ML-r²SCAN predicts that amorphous Si₀.₄₁La₀.₄₁Ta₀.₁₈O₁.₀₆₃N₀.₅₄₈ (remark: a learned potential made the glass) has a formation energy of -2.60 eV atom⁻¹.